Surrogate-model predictions

Compound	Theory	Remark	W_sep [J m⁻²]
Fd-3m LaRu2(100) on P63/mmc AuSn(0001)	ML-predicted r²SCAN+rVV10	-	3.04
Pb(001) on Li2O(111) (antifluorite structure)	ML-predicted r²SCAN+rVV10	this method failed a lab check: a work of adhesion's change between two substrates	0.34
Ti6Ge5(010)/β-Co(100) stack	ML-predicted r²SCAN+rVV10	-	3.88
ZrSiS(001)/Sb2Te2Se(0001) stack	ML-predicted r²SCAN+rVV10	this method failed a lab check: work of separation	0.31
Pm-3m LaZn(100) on R-3m KLaTe2(11-20)	ML-predicted r²SCAN+rVV10	this method failed a lab check: work of separation	0.92
TiO(20-1)/In(101) stack	ML-predicted r²SCAN+rVV10	-	1.55
cubic GaN(111)B/4H SiC(0001)B stack	ML-predicted r²SCAN+rVV10	-	4.02
VIr3(100)/TiPtGe(100) stack	ML-predicted r²SCAN+rVV10	this method failed a lab check: work of separation	4.33
ScVO4(101)/LaVO4(010) stack	ML-predicted r²SCAN+rVV10	-	1.08
Ta2Te3(20-1)/RbYS2(0001) stack	ML-predicted r²SCAN+rVV10	this method failed a lab check: work of separation	0.28
Pm-3m LuPd(110) on Pm-3m Ni3Si(110)	ML-predicted r²SCAN+rVV10	-	4.38
CuInSe2(101)/ScNbO4(010) stack	ML-predicted r²SCAN+rVV10	-	0.46
Fm-3m ThP(100) on Pa-3 CuS2(100)	ML-predicted r²SCAN+rVV10	-	1.89
Hf2Si(001)/Ca4P2O(001) stack	ML-predicted r²SCAN+rVV10	this method failed a lab check: work of separation	1.59
LaZn(110)/AlGa3N4(010) [wurtzite (11-20)] stack	ML-predicted r²SCAN+rVV10	this method failed a lab check: work of separation	1.94
MoSi2(001)/Ti(0001) stack	ML-predicted r²SCAN+rVV10	-	4.57
BaAg2(011)/CsAgO(101) stack	ML-predicted r²SCAN+rVV10	this method failed a lab check: work of separation	0.73
PbS(100)/TiCoSb(100) stack	ML-predicted r²SCAN+rVV10	-	1.81
TaN(10-10) (P-6m2)/CoSn2(110) stack	ML-predicted r²SCAN+rVV10	-	0.79
P-3m1 PtSe2(0001) on Immm Nb3B4(001)	ML-predicted r²SCAN+rVV10	-	2.12
Ba3In2O6(001)/Pb2ZrTiO6(110) [perovskite (100)] stack	ML-predicted r²SCAN+rVV10	-	2.69
TiGe2(001)/GaSb(110) stack	ML-predicted r²SCAN+rVV10	this method failed a lab check: work of separation	1.11
Fm-3m AcH2(110) on R-3m KNdS2(10-14)	ML-predicted r²SCAN+rVV10	this method failed a lab check: work of separation	0.92
P-6m2 WN(10-10) on P6/mmm AlB2(10-11)	ML-predicted r²SCAN+rVV10	-	2.18
TiN(100)/Ho(0001) stack	ML-predicted r²SCAN+rVV10	-	2.47
Im-3m Nb(110) on P63/mmc Ti3AlC2(0001)	ML-predicted r²SCAN+rVV10	-	4.47
MgNb2O6(100)/CdP2(110) stack	ML-predicted r²SCAN+rVV10	-	1.19
P42/mnm MoO2(100) on Fm-3m PbS(111)	ML-predicted r²SCAN+rVV10	this method failed a lab check: work of separation	0.46
Cr5B3(001)/BaSnO3(110) stack	ML-predicted r²SCAN+rVV10	this method failed a lab check: work of separation	3.44
ErSb(100)/RuAl(111) stack	ML-predicted r²SCAN+rVV10	-	2.93
Lu(10-10)/TbN(100) stack	ML-predicted r²SCAN+rVV10	this method failed a lab check: work of separation	2.5
Pd(110)/CuAlSe2(110) stack	ML-predicted r²SCAN+rVV10	this method failed a lab check: work of separation	2.1